Machine-learning estimates, not calculations

We ran surrogate r²SCAN+rVV10 on Ti₃InN (100) (Pm-3m)/NbAs (101) (I4₁md) and found that its work of separation is 3.1 J/m².

When Hf₅Ge₃ (10-10) (P6₃/mcm)/HfGeTe₄ (010) (Cmc2₁) is calculated with surrogate r²SCAN+rVV10 (remark: this method failed a lab check: work of separation), the work of separation is 1.8 J/m².

When Pm-3m Ba3SnO(100) on Fm-3m CoSi2(110) is calculated with surrogate r²SCAN+rVV10, the work of separation is 2 J/m².

When MgS (100) (Fm-3m)/Sr₃As₄ (110) (Fdd2) is calculated with surrogate r²SCAN+rVV10, the work of separation is 0.4 J/m².

We ran surrogate r²SCAN+rVV10 on Fe (110) on top of N-terminated ε-Fe2N-type Ta₂N (−12−11) (remark: this method has passed no lab check, and failed one on pairs that react) and found that its work of separation is 3.8 J/m².

When Pm-3m ScRh3(100) on I-42d ZnGeAs2(100) is calculated with surrogate r²SCAN+rVV10 (remark: this method failed a lab check: work of separation), the work of separation is 3.2 J/m².

When Fe₂B (101) (I4/mcm)/TiTe₂ (0001) (P-3m1) is calculated with surrogate r²SCAN+rVV10, the work of separation is 1.2 J/m².

When Ca₂PI (10-14) (R-3m)/BaCeO₃ (001) (Pnma) is calculated with surrogate r²SCAN+rVV10, the work of separation is 0.9 J/m².